Estimates from a network trained on simulations (not calculations):

Task: estimate the ML-HSE06+SOC result for GaP/Al0.75Ga0.25P on AlAs(001) (remark: this method failed a lab check).
Answer: Ev(GaP) - Ev(Al0.75Ga0.25P) 0.5 eV

Task: estimate the ML-HSE06+SOC result for the In0.25Ga0.75As0.375Sb0.625–Cd0.5Mg0.5S0.9375Te0.0625 heterointerface, pseudomorphic on GaP0.3125Sb0.6875(001) (remark: this method failed a lab check).
Answer: Ev(In0.25Ga0.75As0.375Sb0.625) - Ev(Cd0.5Mg0.5S0.9375Te0.0625) 2.0 eV